According to ML-r²SCAN, trigonal Mg2 Nd5 Sm1 Zn1 (P-3m1, #164) has a bulk modulus of 37.7 GPa.